Estimates, from a fitted model

For each compound: ML-estimated volume per atom V₀ [Å³]; ML-estimated highest optical phonon frequency [cm⁻¹]; ML-estimated thermal conductivity [W/(m K)]; ML-estimated shear modulus [GPa]; ML-estimated formation enthalpy [eV/atom]
BaPrScO4 (barium praseodymium scandium oxide), 15.3 650 2.09 67 -3.65
As2CuS8Zn2 (P-1), 22 450 1.71 18 -0.40
IMnNaO4, 14.9 760 1.18 23 -1.33
VBr3Cl2, 30 460 1.00 5.5 -0.89
V2Cu3SiO10, 12.0 1100 2.25 38 -1.94
Ba2FGeLiO4 (P21/m), 15.0 810 1.86 39 -2.88
Mn5AgF5 (manganese silver fluoride), 13.7 420 2.84 34 -1.91
Br7O7Re3, 24 990 1.39 8 -1.01
Li6CdCl8 (lithium cadmium chloride), 19.0 300 1.14 15 -1.95
Au8Sb3, 19.1 150 23.8 20 -0.01
K2LiFeF6 (potassium lithium iron fluoride), 13.2 550 2.62 28 -2.96
OSe3Sr, 24 590 0.89 17 -1.18
LiNdV4O12 (lithium neodymium vanadium oxide), 13.4 990 2.46 30 -2.64
Al2EuSe4, 26 390 1.47 21 -1.51
As8CoFe3O16, 14.3 830 2.35 22 -1.40
O19SSi19V7 (P21), 13.3 800 4.45 70 -1.77